Machine-learning estimates, not calculations

When the (N_i + Al_Zr) complex in baddeleyite (ZrO2) is calculated with surrogate HSE, the association energy for (Al_Zr-N_i)× from Al_Zr′ + N_i• (energy released on pairing) is 1.29 eV.

We ran surrogate HSE on the (Y_Ti + Hf_Ti) complex in anatase TiO2 (I4_1/amd, tetragonal) and found that its association energy for (Hf_Ti-Y_Ti)′ from Hf_Ti× + Y_Ti′ (energy released on pairing) is -0.08 eV.

When migration of the In_Au–v_Au pair in fcc Au is calculated with ML-r²SCAN, the migration barrier is 0.87 eV.

When Mo on Zn's site next to Nb on Zn's site in zinc-blende ZnSe (F-43m) is calculated with surrogate HSE, the association energy for (Mo_Zn-Nb_Zn)• from Mo_Zn× + Nb_Zn• (energy released on pairing) is 0.24 eV.

We ran ML-HSE on P on N's site next to Y on Ga's site in wurtzite GaN (P63mc) and found that its association energy for (P_N-Y_Ga)•••• from P_N• + Y_Ga× + 3 h⁺ (energy released on pairing) is 0.2 eV.

When the (Ni_B + Al_B) complex in B1 N1 (F-43m, cubic) is calculated with ML-predicted HSE, the association energy for (Al_B-Ni_B)′′′ from Al_B× + Ni_B′′′ (energy released on pairing) is 0.23 eV.

When the (Fe_Zr + Cd_Hf) complex in Hf1 O4 Zr1 (Pc, monoclinic) (modeled as an ordered alloy) is calculated with surrogate HSE, the association energy for E_F = E_v + E_g/2 (energy released on pairing) is -0.13 eV.

We ran ML-estimated HSE on the (Ta_Si + F_C) complex in 4H-SiC and found that its association energy for n-type limit, E_F = E_c (energy released on pairing) is 2.42 eV.

We ran ML-estimated HSE on the (S_Se + Be_W) complex in 2H-WSe2 (remark: shallow levels aren't counted) and found that its charge-state transition level (-3/-2) referenced to the VBM is 1.14 eV.

We ran ML-estimated HSE on Sb interstitial migration in rutile GeO2 (q = +3) and found that its migration barrier is 1.7 eV.

When Au migration by the vacancy mechanism in TaN (P-6m2) (WC-type, on N's site, paired with a vacancy of N) is calculated with ML-estimated r²SCAN, the migration barrier is 4.94 eV.

When the (P_O + Be_Ga) complex in monoclinic Ga2O3 is calculated with estimated HSE, the association energy for neutral defects (energy released on pairing) is 2.17 eV.

We ran surrogate HSE on the (Si_O + B_La) complex in hexagonal La2O3 (P-3m1, trigonal) (remark: shallow levels aren't counted) and found that its charge-state transition level (-4/-2) referenced to the VBM is 4.96 eV.

When the (O_i + Mg_Hf) complex in monoclinic HfO2 (P2_1/c, monoclinic) is calculated with surrogate HSE (remark: shallow levels aren't counted), the charge-state transition level (0/+1) referenced to the VBM is 0.83 eV.

When the (Si_In + Al_Ga) complex in Ga1 In1 O4 Zn1 (P2/m, monoclinic) (modeled as an ordered alloy) is calculated with ML-predicted HSE, the association energy for p-type limit, E_F = E_v (energy released on pairing) is 0.04 eV.

When the (F_i + v_O) complex in α-quartz SiO2 is calculated with estimated HSE, the association energy for (v_O-F_i)• from v_O•• + F_i′ (energy released on pairing) is 4.79 eV.